A fitted model's guesses for real and hypothetical materials:

compound & space group & method & bulk modulus [GPa] \\
\hline
SrLi$_{14}$Ga$_{8}$Ag$_{35}$Pd & R$\bar{3}$m, rhombohedral & ML-r2SCAN & 70 \\